Surrogate-model predictions

| Crystal | Space group | System | Functional | Remark | Result |
|---|---|---|---|---|---|
| monoclinic ZrO2 | - | P_Zr–Cl_i | estimated HSE06 | - | pair binding energy (positive means attraction) for (P_Zr–Cl_i)′′′′ from P_Zr′′′ + Cl_i′ 0.49 eV |
| zinc blende GaP | No. 216 | Ti_Ga–Na_i | ML-estimated HSE06 | shallow levels aren't counted | ε(1+/0) − E_v 1.41 eV |
| zinc blende GaSb | No. 216 | Y_Ga–V_Sb | estimated HSE06 | - | pair binding energy (positive means attraction) for E_F = E_v + E_g/2 0.78 eV |
| rhombohedral LiTaO3 | - | interstitial vanadium diffusion, 1+ charge state | ML-estimated r²SCAN | - | migration barrier 1.5 eV |
| zinc blende ZnSe | No. 216 | N_Se–Fe_i | ML-HSE06 | shallow levels aren't counted | acceptor ionization energy (0/1-) 2.13 eV |
| monoclinic Ga2O3 | - | C_O–Se_O | ML-estimated HSE06 | shallow levels aren't counted | ε(6+/4+) − E_v 0.94 eV |
| rutile SnO2 | P42/mnm | Sc on Sn's site next to interstitial H | ML-predicted HSE06 | shallow levels aren't counted | ε(1+/0) − E_v 0.45 eV |
| cubic BAs | F-43m | Nb on B's site next to interstitial H | surrogate HSE06 | shallow levels aren't counted | ε(1+/0) − E_v 1.12 eV |
| sinoite (Si2N2O) | - | Ga_Si–Sn_Si | ML-estimated HSE06 | shallow levels aren't counted | acceptor ionization energy (0/1-) 0.98 eV |
| fluorite CaF2 | - | Re_Ca–Cu_i | ML-estimated HSE06 | shallow levels aren't counted | ε(1+/0) − E_v 7.13 eV |
| cuprite (Cu2O) | - | C_O–N_i | ML-HSE06 | - | pair binding energy (positive means attraction) for n-type limit, E_F = E_c 0.18 eV |
| cubic In2O3 | - | Ga_In–Mn_In | ML-HSE06 | shallow levels aren't counted | ε(2+/1+) − E_v 0.55 eV |